# Output of a DFT surrogate for materials that may not exist

Crystal & Space group & Functional & Refractive index n_c at 589 nm \\
\hline
Li6N3O4F7 & P2221, #17 & ML-r²SCAN+rVV10 shifted to the HSE06 gap & 1.55 \\
triphosphorus pentanitride & Imm2, #44 & ML-r²SCAN shifted to the HSE06 gap & 2.15 \\
cesium perrhenate & I41/amd, #141 & ML-r²SCAN shifted to the HSE06 gap & 1.77 \\
Sc3VAgAuO6 & Pnma, #62 & ML-r²SCAN shifted to the HSE06 gap & 2.49 \\
Ba4Ra4SrMgRe4O24 & P-1 & ML-r²SCAN+U shifted to the HSE06 gap & 2.25 \\
iron selenide & Cmme, #67 & ML-r²SCAN+rVV10 shifted to the HSE06 gap & 3.24 \\
calcium manganese titanium oxide (Ca2MnTiO6) & P-3m1, #164 & ML-r²SCAN+U shifted to the HSE06 gap & 2.42 \\
rubidium manganese fluoride (Rb3MnF6) & I4/m, #87 & ML-r²SCAN+U shifted to the HSE06 gap & 1.43 \\